Surrogate-model predictions

{"compound": "sapphire (Al2O3)", "system": "(Al_i–H_i) defect complex", "method": "ML-HSE06", "binding energy of the complex (Al_i^{3+} + H_i^{1-} -> (Al_i–H_i)^{2+}, positive means attraction) [eV]": 3.49}
{"compound": "zinc-blende GaP", "space_group": "F-43m, No. 216", "system": "(S_P–Be_i) defect complex", "method": "ML-HSE06", "binding energy of the complex (S_P^{1+} + Be_i^{0} -> (S_P–Be_i)^{1+}, positive means attraction) [eV]": 0.32}
{"compound": "baddeleyite (ZrO2)", "system": "(As_O–La_Zr) defect complex", "method": "ML-predicted HSE06", "binding energy of the complex (neutral pair from neutral constituents, positive means attraction) [eV]": 2.48}
{"compound": "diamond cubic Si", "space_group": "Fd-3m, No. 227", "system": "(Se_Si–Cr_i) defect complex", "method": "ML-estimated HSE06", "binding energy of the complex (Se_Si^{1+} + Cr_i^{1+} -> (Se_Si–Cr_i)^{2+}, positive means attraction) [eV]": 0.2}
{"compound": "monoclinic HfO2", "space_group": "P21/c", "system": "vacancy of O next to interstitial N", "method": "estimated HSE06", "binding energy of the complex (V_O^{2+} + N_i^{2+} -> (V_O–N_i)^{4+}, positive means attraction) [eV]": -0.22}
{"compound": "wurtzite AlN", "space_group": "P6_3mc, No. 186", "system": "(Ge_Al–Sb_Al) defect complex", "method": "ML-predicted HSE06", "binding energy of the complex (EF at the VBM, positive means attraction) [eV]": -1.07}
{"compound": "tetragonal GeO2", "system": "(P_Ge–Sn_Ge) defect complex", "method": "ML-HSE06", "binding energy of the complex (P_Ge^{1-} + Sn_Ge^{0} -> (P_Ge–Sn_Ge)^{1-}, positive means attraction) [eV]": 0.16}
{"compound": "quartz (SiO2)", "space_group": "P3_221, No. 154", "system": "(Ge_Si–Re_Si) defect complex", "method": "surrogate HSE06", "binding energy of the complex (Ge_Si^{1-} + Re_Si^{1-} -> (Ge_Si–Re_Si)^{2-}, positive means attraction) [eV]": 0.03}
{"compound": "alpha-BeO", "system": "(Li_Be–V_Be) defect complex", "method": "estimated HSE06", "binding energy of the complex (Li_Be^{1-} + V_Be^{0} -> (Li_Be–V_Be)^{1-}, positive means attraction) [eV]": 0.69}
{"compound": "ZrHfO4", "space_group": "Pc, No. 7", "system": "(Al_Hf–Na_i) defect complex, an ordered alloy", "method": "estimated HSE06", "binding energy of the complex (EF at midgap, positive means attraction) [eV]": 0.89}
{"compound": "BN", "space_group": "F-43m, No. 216", "system": "(Ta_B–K_i) defect complex", "method": "ML-HSE06", "binding energy of the complex (Ta_B^{1-} + K_i^{1+} + e⁻ -> (Ta_B–K_i)^{1-}, positive means attraction) [eV]": 2.09}
{"compound": "cubic diamond (C)", "system": "(P_C–Co_i) defect complex", "method": "estimated HSE06", "binding energy of the complex (EF at the CBM, positive means attraction) [eV]": 1.82}
{"compound": "cubic ZnS", "system": "(N_S–N_i) defect complex", "method": "ML-HSE06", "binding energy of the complex (N_S^{1-} + N_i^{0} -> (N_S–N_i)^{1-}, positive means attraction) [eV]": 0.7}
{"compound": "β-Si3N4", "system": "(Si_N–Fe_i) defect complex", "method": "ML-predicted HSE06", "binding energy of the complex (Si_N^{1-} + Fe_i^{1-} -> (Si_N–Fe_i)^{2-}, positive means attraction) [eV]": 0.82}
{"compound": "wurtzite GaN", "system": "(Cl_i–K_i) defect complex", "method": "ML-predicted HSE06", "binding energy of the complex (EF at the CBM, positive means attraction) [eV]": 0.82}
{"compound": "tungstenite (WS2)", "space_group": "P6_3/mmc, No. 194", "system": "(Cl_S–In_W) defect complex", "method": "ML-estimated HSE06", "binding energy of the complex (Cl_S^{1+} + In_W^{1-} -> (Cl_S–In_W)^{0}, positive means attraction) [eV]": 0.98}